Machine-learning estimates, not calculations

crystal, system, theory, "binding energy, neutral complex from neutral partners [eV]"
monoclinic HfO2, "nearest-neighbor pair of an extra, interstitial O atom and a Lu atom occupying a Hf site", ML-HSE06, 1.04